ML estimates for possibly hypothetical materials (not calculations)

Ir (Fm-3m, cubic), isolated Mo solute atom; ML-r2SCAN meta-GGA; solution energy referenced to the solute's elemental chemical potential: -1.18 eV
face-centered cubic Rh, isolated V solute atom; ML-r2SCAN meta-GGA; solution energy referenced to the solute's elemental chemical potential: -1.73 eV
Sn (I41/amd, tetragonal), isolated Ag solute atom; ML-r2SCAN meta-GGA; solution energy referenced to the solute's elemental chemical potential: 0.42 eV